formula & space group & theory & remark & result \\
\hline
C$_4$Ta$_3$Ti$_2$ & No. 12 & ML-r2SCAN, quasi-harmonic to first order & - & average linear CTE at 300 K (r2SCAN) 5 10⁻⁶/K \\
Ag$_2$Ga$_3$In$_7$MgSr$_5$ & No. 139 & ML-DFT (r2SCAN) & - & modulus of rigidity (G) 25 GPa \\
amorphous SiO2/HfO2 with an oxide layer of Sm, at 3.6×10¹⁴ cations/cm² & - & ML-DFT (r2SCAN) & a learned potential made the glass; this method failed a lab check; the HfO2 is largely crystalline & ΔV$_{th}$ -0.49 V \\
SiGe (Ge fraction 0.125)/HgMgS (Hg fraction 0.125) heterojunction (substrate: Si$_{0.125}$Ge$_{0.875}$(001)) & - & ML-HSE06+SOC & this method failed a lab check & electron barrier from Si$_{0.875}$Ge$_{0.125}$ into Hg$_{0.125}$Mg$_{0.875}$S 0.4 eV \\